Machine-learning estimates, not calculations

I occupying one O site paired with one Cu atom in place of a host Zn atom at nearest-neighbour distance in wurtzite ZnO was studied in ML-estimated HSE06 (remark: shallow levels aren't counted), where its +1/0 transition level relative to the CBM (downward) equals 0.46 eV.

Tellurium on the zinc site beside silicon at a zinc site in zinc-blende ZnTe was studied in ML-estimated HSE06 (remark: shallow levels aren't counted), where its 0/-1 transition level relative to the CBM (downward) equals 0.68 eV.